Estimates, from a fitted model

Columns: ML-estimated volume per atom [Å³/atom]; ML-estimated Debye temperature [K]; ML-estimated formation enthalpy [eV atom⁻¹]; ML-estimated melting point T_m [K]; ML-estimated bulk modulus K [GPa]
Br7 H15 N6 Ta2 is 14.66, 190, -0.66, 543, 14.6
As4 Cd1 S8 is 23.1, 210, -0.23, 714, 21.2
C1 Fe1 O4 P1 (P2_1/c) is 11.64, 480, -1.80, 1087, 68
Ni5Se4I2O12 is 14.76, 310, -0.99, 1220, 53
CaCuSb2 is 23.9, 230, -0.57, 1123, 56
Cl6GeK3Na is 27.8, 220, -1.83, 664, 17.6
Eu2FCu3O6 is 12.21, 360, -2.14, 1593, 143
Ba1 Ca1 Cd1 P2 is 26.7, 280, -1.05, 1468, 48.5
As2 Bi2 O9 Pb1 is 14.29, 280, -1.42, 1212, 78
Nd3OBr3 is 27.3, 200, -2.34, 1343, 37.8
F9 Nb2 Tl3 is 17.66, 160, -2.61, 726, 23.7
Mn1 O10 P2 Rb2 W1 is 14.85, 340, -2.47, 1233, 57
MnAg6Ge5O4 is 16.43, 230, -0.55, 914, 81
Li2 O4 Sn1 is 10.60, 470, -1.85, 1273, 84
Ba6Sn7O20 is 13.87, 530, -2.54, 2087, 172
O12 S6 V6 W1 is 16.48, 300, -1.86, 1014, 33.9